Values estimated by a neural network for materials that may not exist:

We ran ML-r²SCAN+U+rVV10 on RbMgCrCl6 (#149) and found that its hole mass is 11 m_e.
When Tl2Cr2AgSbI12 (#2) is calculated with ML-r²SCAN+U+rVV10, the hole mass is 1.8 m_e.